Machine-learning estimates, not calculations

With surrogate r²SCAN+rVV10, we obtain for Ta2C(0001)/MgPd(100) a work of separation W_sep of 4.12 J/m2.

Calculations on P-3m1 ZrSe2(0001) on C2/c GdNbO4(110) with surrogate r²SCAN+rVV10 yield a work of separation W_sep of 0.42 J/m2.

Calculations on Cu(110)/SmRh(110) with surrogate r²SCAN+rVV10 yield a work of separation W_sep of 3.08 J/m2.

Calculations on Zn(0001)/LaMg3(111) with surrogate r²SCAN+rVV10 yield a work of separation W_sep of 2.04 J/m2.

With surrogate r²SCAN+rVV10, we obtain for Co2Si(100)/V3Sn(100) a work of separation W_sep of 5.41 J/m2.

With surrogate r²SCAN+rVV10, we obtain for Tc(10-11)/VN(100) a work of separation W_sep of 3.2 J/m2.

Calculations on Pt(111)/LaNbO4(110) with surrogate r²SCAN+rVV10 (remark: this method failed a lab check: work of separation) yield a work of separation W_sep of 1.05 J/m2.

With surrogate r²SCAN+rVV10, we obtain for BaAgSb(0001)/B(10-11) a work of separation W_sep of 0.82 J/m2.

With surrogate r²SCAN+rVV10, we obtain for PtSi(101)/NaRhO2(0001) (remark: this method failed a lab check: work of separation) a work of separation W_sep of 1.04 J/m2.

With surrogate r²SCAN+rVV10, we obtain for TaAs2(20-1)/PdHg(110) a work of separation W_sep of 1.77 J/m2.

With surrogate r²SCAN+rVV10, we obtain for Rb2Se(111)/Ge2Sb2Te5(0001) a work of separation W_sep of 0.2 J/m2.

With surrogate r²SCAN+rVV10, we obtain for LaB6(111)/Co2MnSi(111) a work of separation W_sep of 2.93 J/m2.

With surrogate r²SCAN+rVV10, we obtain for PdCu3(100)/ZrGe(010) a work of separation W_sep of 3.14 J/m2.

Calculations on CdGeAs2(100)/ZnGa2Te4(100) with surrogate r²SCAN+rVV10 yield a work of separation W_sep of 1.23 J/m2.

With surrogate r²SCAN+rVV10, we obtain for Ti5Te4(110)/YRh2(100) a work of separation W_sep of 1.79 J/m2.

Calculations on PrB6(111)/K2SiF6(111) with surrogate r²SCAN+rVV10 (remark: this method failed a lab check: work of separation) yield a work of separation W_sep of 0.42 J/m2.